## Na2HgAsTeI3 (Cm)
ML-r2SCAN results
remark: without LO-TO splitting
top optical phonon: 229 cm⁻¹

## TiPN₃ (#15)
ML-r2SCAN results
remark: without LO-TO splitting
top optical phonon: 1058 cm⁻¹

## CuGaSeS (Cc)
ML-r2SCAN results
remark: without LO-TO splitting
top optical phonon: 337 cm⁻¹

## CuAl₃P₂S₂ (#115)
ML-r2SCAN results
remark: without LO-TO splitting
top optical phonon: 490 cm⁻¹

## Bi2InCrO6 (P21/c)
ML-r²SCAN+U results
remark: without LO-TO splitting
top optical phonon: 621 cm⁻¹

## CaMgIn4Sn2O12 (Imm2)
ML-r2SCAN results
remark: without LO-TO splitting
top optical phonon: 683 cm⁻¹

## MnV₂H₆ (#12)
ML-r²SCAN+U results
remark: without LO-TO splitting
top optical phonon: 1586 cm⁻¹

## Tb2LuCo9Si5Ge6 (I-42m)
ML-r2SCAN results
remark: without LO-TO splitting
top optical phonon: 444 cm⁻¹